Note: every value here is a machine-learned estimate of the named method's result; none was calculated or measured. Some random noise has been added.

According to ML-estimated r2SCAN+rVV10, the relaxed work of separation (impurity left on the energetically preferred surface) for the iridium(111)-on-B-type pentoxide-structured niobium pentoxide (110) interface carrying 6.8 atoms of F per square nanometre (remark: this method failed a lab check: a work of adhesion's change between two substrates) equals 1.4 J/m^2.
This section concerns rhodium(111) deposited over 9.0e14 Al atoms per square centimetre on β-YF3-structured yttrium fluoride (010) (remark: this method failed a lab check: a work of adhesion's change between two substrates), whose work of adhesion (energy per area to part the interface into relaxed surfaces, leaving the impurity where the energy is lower) in ML-estimated r2SCAN+rVV10 is 0.39 J/m^2.
Going by ML-estimated r2SCAN+rVV10, the relaxed work of separation for rhodium(111) on zabuyelite-structured lithium carbonate (001) with a sheet density of 8.5e14 S atoms per cm² where the two meet (remark: this method failed a lab check: a work of adhesion's change between two substrates) should be about 0.38 J/m^2.
The predicted relaxed work of adhesion for gold(001)/hafnium oxide (-111) (baddeleyite type) with B at a dose of 8.0e14 cm^-2 between film and substrate (remark: this method failed a lab check: a work of adhesion's change between two substrates), using ML-estimated r2SCAN+rVV10, is 1.3 J/m^2.
Checked the ML-estimated r²SCAN work of separation after relaxation for cadmium(0001) in contact with B-terminated aluminium diboride-structured niobium diboride (0001) across an interface containing B at a dose of 8.6e14 cm^-2 (remark: not checked against measurements) and got 0.7 J/m^2.
System: the potassium(110)-on-TaN-terminated tantalum nitride (10-11) (tungsten carbide type) interface carrying 3.2 atoms of Mg per square nanometre (remark: not checked against measurements); functional: ML-estimated r²SCAN; relaxed work of adhesion: 0.7 J/m^2.
The entry for gallium(010) on FeB-structured titanium monosilicide (001) with Si at an areal density of 6.8 nm^-2 trapped beneath the film (remark: this method has passed no lab check, and failed one on pairs that react) records the ML-estimated r2SCAN+rVV10 relaxed separation energy per unit area as about 1.5 J/m^2.
Within ML-estimated r2SCAN+rVV10, the relaxed work of adhesion for CrB-structured vanadium monoboride (101) coated with palladium(001), with an amount of H equivalent to 3/4 ML at the boundary (remark: this method has passed no lab check, and failed one on pairs that react) comes to 3.35 J/m^2.
The entry for an interface holding H at an areal density of 13.1 nm^-2 between molybdenum(110) and Pd-terminated delafossite-structured PdCoO2(0001) (remark: this method has passed no lab check, and failed one on pairs that react) records the ML-estimated r2SCAN+rVV10 work of separation (relaxed, with the impurity staying on whichever surface gives the lower energy) as about 3.78 J/m^2.
Next is Zr-terminated 211 MAX-structured zirconium tin carbide (0001) covered first with 11.7 atoms/nm² of Zr and then with lead(111) (remark: not checked against measurements), where ML-estimated r²SCAN puts the relaxed adhesion energy (work per area to split the interface, minimized over which surface keeps the impurity) at 2.2 J/m^2.
If you need the relaxed separation work (lower of the values for leaving the impurity on the film or on the substrate) for the aluminum(111)/tantalum nitride (11-20) (ε-TaN type) stack with O at an areal density of 13.8 nm^-2 between the layers (remark: this method has passed no lab check, and failed one on pairs that react), ML-estimated r2SCAN+rVV10 gives 1.4 J/m^2.
Property: relaxed separation work (lower of the values for leaving the impurity on the film or on the substrate); system: the interface between tungsten(110) and N-terminated tantalum nitride (10-12) (tungsten carbide type) containing H at 2.3 atoms per nm² (remark: this method has passed no lab check, and failed one on pairs that react); ML-estimated r2SCAN+rVV10 value: 3.62 J/m^2.
